Learned estimates of DFT results for possibly hypothetical materials (not first-principles results).

[ML-r2SCAN] Lu12Bi3PaO28 (#12), (30-1) facet: VBM depth below vacuum = 6.1 eV
[ML-r2SCAN] Pr2CoN3 (Immm) (remark: without LO-TO splitting): highest Γ-point phonon frequency = 627 cm-1
[ML-r²SCAN+rVV10 with HSE06 band edges] P63/mmc Ti2AlC(0001) on I-42d AgGaTe2(110) (remark: this method failed a lab check): electron injection barrier = 0.2 eV
[ML-HSE06] Sr6AsP2Cl3 (#12): predicted bandgap = 2.1 eV